# Output of a DFT surrogate for real and hypothetical materials (not simulated directly)

[ML-r2SCAN+U] MgZnCu10O16 (space group P-1, no. 2): hole mass = 3.3 m_e